Estimated by a model fitted to DFT

With ML-predicted r²SCAN+rVV10, we obtain for Im-3 IrAs3(100) on Fm-3m MgSe(100) a work of interfacial separation of 0.39 J/m².
Calculations on hexagonal NiAs (10-11) on cubic Fe (110) with ML-predicted r²SCAN+rVV10 yield a work of interfacial separation of 3.55 J/m².
Calculations on the Pb (111)–HfSiO4 (101) (zircon type) interface with ML-predicted r²SCAN+rVV10 (remark: this method failed a lab check: a work of adhesion's change between two substrates) yield a work of separation (WoS) of 0.71 J/m².
Calculations on β-W (110) on tetragonal SrMoO4 (101) with ML-predicted r²SCAN+rVV10 (remark: this method failed a lab check: work of separation) yield a work of interfacial separation of 1.17 J/m².
Calculations on cubic ScPd3 (110) on cubic TiIr3 (110) with ML-predicted r²SCAN+rVV10 yield a work of interfacial separation of 5.57 J/m².
Calculations on antiperovskite Ti3AlN (100) on orthorhombic PdSe2 (001) with ML-predicted r²SCAN+rVV10 (remark: this method failed a lab check: work of separation) yield a work of interfacial separation of 2.44 J/m².
With ML-predicted r²SCAN+rVV10, we obtain for fcc Co (100) on tetragonal HfH2 (112) a work of interfacial separation of 3.27 J/m².
With ML-predicted r²SCAN+rVV10, we obtain for P-3m1 PdTe2(0001) on Pm-3m FeNi3(100) a work of interfacial separation of 2.4 J/m².
Calculations on orthorhombic ScAlN2 (110) [wurtzite (10-10)] on perovskite KMgH3 (110) with ML-predicted r²SCAN+rVV10 yield a work of interfacial separation of 1.34 J/m².
With ML-predicted r²SCAN+rVV10, we obtain for perovskite CaSnO3 (010) on cubic InP (110) a work of interfacial separation of 1.13 J/m².
Calculations on cubic Nb3Sn (111) on cubic Ir (110) with ML-predicted r²SCAN+rVV10 yield a work of interfacial separation of 6.18 J/m².
Calculations on P-31m Ta2N(0001) on Pmmn CuTe(001) with ML-predicted r²SCAN+rVV10 yield a work of interfacial separation of 2.07 J/m².